Neural-network predictions (not first-principles results)

Q: What does ML-r2SCAN+U+rVV10 give for the (10-1) surface of VO[BO2F(OH)] (P-1)?
A: The ionization energy is 8.4 eV.

Q: What does ML-r²SCAN give for a SrHfN2(10-14) slab (R-3m)?
A: The ionization energy is 2.9 eV.

Task: estimate the ML-r2SCAN+rVV10 with HSE06 band edges result for monolayer MoS2 in contact with NbS2 (remark: this method failed a lab check).
Answer: n-type Schottky barrier height 1.7 eV

Q: What does ML-HSE06 give for glassy Ge0.38As0.3Se0.23Ga0.09 (remark: a learned potential made the glass)?
A: The predicted electronic gap not counting tail states is 1.7 eV.

Task: estimate the ML-r²SCAN result for Ba2SrFeAs3 (Pm).
Answer: predicted electronic band gap 0.3 eV

Q: What does ML-r²SCAN give for the a-ZrO2–crystalline HfZrN2 interface (remark: a learned potential made the glass; this method failed a lab check)?
A: The effective work function (EWF) is 3.6 eV.

Q: What does ML-r2SCAN+rVV10 give for the Nb(110)/MoN(10−10) interface (remark: this method failed a lab check)?
A: The work of separation is 4.2 J m-2.

Q: What does ML-r²SCAN give for a Zr5Sc10Fe9S3(11-20) slab (P-3m1)?
A: The E_surf is 1.5 J m-2.

Task: estimate the ML-r²SCAN result for Ba4MgTi2Nb2Cu2O17 (P3).
Answer: effective hole mass 4 m0

Q: What does ML-r2SCAN+rVV10 give for Cu3Au(111) on V-ended V2AlC(0001) (211 MAX structure) (remark: this method failed a lab check)?
A: The work of separation is 4.2 J m-2.

Task: estimate the ML-r2SCAN and r2SCAN+rVV10 result for Na3Li21Sb8 (P63/mmc).
Answer: electronic part of the relative permittivity (ε_el) 7.4

Task: estimate the ML-r²SCAN result for Ba8Al3 (P63mc).
Answer: compression modulus 15 GPa